Formula & Space group & Case & Method & Remark & (+/0) donor level above the valence band [eV] \\
\hline
Cu2 O7 Si3 & No. 36 & copper-site chromium & ML-r2SCAN+rVV10 with HSE06 band edges & further charges may be stable & 1.79 \\
As2 Mg2 Sr1 & No. 164 & arsenic vacancy & ML-r2SCAN+rVV10 with HSE06 band edges & further charges may be stable & 1.86 \\
CaMoO4 & P4/nbm & Cl on O's site & ML-r2SCAN with HSE06 band edges & further charges may be stable & 3.12 \\
Cd2 P4 Si1 Sn1 & No. 82 & tin-site nitrogen & ML-r2SCAN with HSE06 band edges & further charges may be stable & 0.87 \\
Ag2 Ge1 Mg1 O4 & No. 82 & silver-site holmium & ML-r2SCAN with HSE06 band edges & further charges may be stable; 4f levels left out & 1.97 \\
Ba1 Ca1 Sn1 & No. 62 & barium interstitial & ML-r2SCAN with HSE06 band edges & further charges may be stable & 0.56 \\
Mg3 S1 Se2 & No. 5 & sulfur vacancy & ML-r2SCAN+rVV10 with HSE06 band edges & further charges may be stable & 2.02 \\
Ca3InP3 & Pnma & P vacancy & ML-HSE06 & further charges may be stable & 1.32 \\
B1 Ca1 La1 O4 & No. 62 & antisite lanthanum on the calcium sublattice & ML-HSE06 & further charges may be stable & 5.33 \\
O4 Sr1 W1 & No. 14 & oxygen-site nitrogen & ML-r2SCAN with HSE06 band edges & further charges may be stable & 2.15 \\
AgGaSeS & I212121 & Sm on Ag's site & ML-r2SCAN with HSE06 band edges & further charges may be stable; 4f levels left out & 1.71 \\
Hg1 Mg1 Te2 & No. 122 & magnesium-site aluminum & ML-r2SCAN+rVV10 with HSE06 band edges & further charges may be stable & 1.63 \\
Ga2 O4 Sn1 & No. 40 & gallium interstitial & ML-r2SCAN with HSE06 band edges & further charges may be stable & 3.31 \\
Cu1 Li3 N2 Sr1 & No. 74 & nitrogen vacancy & ML-HSE06 & further charges may be stable & 1.33 \\
Ge1 O5 Zn3 & No. 129 & zinc-site aluminum & ML-HSE06 & further charges may be stable & 3.27 \\
Al1 O3 Sc1 & No. 62 & scandium-site zirconium & ML-HSE06 & further charges may be stable & 5.72 \\
cinnabar HgTe & - & mercury-site lanthanum & ML-HSE06 & further charges may be stable & 0.99 \\
La2 O7 Si2 & No. 2 & lanthanum-site gold & ML-r2SCAN with HSE06 band edges & further charges may be stable & 1.49 \\
C$_{8}$H$_{4}$F$_{3}$N & No. 14 & fluorine-site sulfur & ML-r2SCAN+rVV10 with HSE06 band edges & further charges may be stable & 1.27 \\
Cd2AuSbS4 & P-3m1 & Au on Sb's site & ML-HSE06 & further charges may be stable & 0.18 \\
Nd4Ga2O9 & P21/c & Si on Ga's site & ML-HSE06 & further charges may be stable; 4f levels left out & 5.02 \\
Ag1 Al1 S2 & No. 122 & silver-site silicon & ML-HSE06 & further charges may be stable & 2.45 \\
Ca2Ta2O7 & C2/m & Ti on Ta's site & ML-r2SCAN with HSE06 band edges & further charges may be stable & 1.01 \\
Ce1 K2 O6 U1 & No. 1 & oxygen interstitial & ML-HSE06 & further charges may be stable & 0.99 \\
Ba1 O1 & No. 194 & oxygen-site fluorine & ML-r2SCAN with HSE06 band edges & further charges may be stable & 3.79 \\
PtS2 & P63/mmc & F on S's site & ML-HSE06 & further charges may be stable & 0.81 \\
Hf3 O8 Zr1 & No. 2 & hafnium-site niobium & ML-r2SCAN with HSE06 band edges & further charges may be stable & 3.66 \\
Nb1 O4 Sc1 & No. 30 & oxygen-site fluorine & ML-r2SCAN with HSE06 band edges & further charges may be stable & 4.11 \\
Ba1 Ge1 O6 Te1 & No. 149 & tellurium-site chromium & ML-r2SCAN with HSE06 band edges & further charges may be stable & 1.23 \\
S2 Se1 Zn3 & No. 43 & antisite selenium on the zinc sublattice & ML-HSE06 & further charges may be stable & 0.80 \\
In1 S2 Sb1 Se1 & No. 114 & antisite selenium on the sulfur sublattice & ML-HSE06 & further charges may be stable & 0.18 \\
O16 Sn7 Zr1 & No. 71 & tin interstitial & ML-HSE06 & further charges may be stable & 3.22 \\